Estimated by a model fitted to DFT

| Formula | Space group | System | Theory | Remark | Result |
|---|---|---|---|---|---|
| wurtzite AlN | P63mc | one Ga atom in place of a host Al atom next to one Be atom in an interstitial position | ML-estimated HSE06 | shallow levels aren't counted | +2/0 charge-state transition energy above the VBM 3.79 eV |
| monoclinic HfO2 | P21/c | complex of Sr occupying one Hf site and a single Cr interstitial at nearest-neighbour separation | ML-predicted HSE06 | shallow levels aren't counted | transition level above valence band (0/-1) 3.3 eV |
| α-quartz SiO2 | - | vacancy of Si next to interstitial H | ML-HSE06 | shallow levels aren't counted | ε(-1/-2) referenced to the valence band edge 4.89 eV |
| wurtzite GaN | - | nearest-neighbour configuration of N at an interstitial site and a single W atom replacing Ga | surrogate HSE06 | shallow levels aren't counted | +2/+1 thermodynamic level (from VBM) 1.56 eV |
| silicon | - | complex of substitutional Al on the Si sublattice and a vacant Si site | ML-estimated HSE06 | shallow levels aren't counted | E(-1/-2) − E_VBM 1.08 eV |
| β-Ga2O3 | - | Ca_Ga-Si_Ga pair | surrogate HSE06 | shallow levels aren't counted | (+1/0) level measured from the valence band maximum 0.53 eV |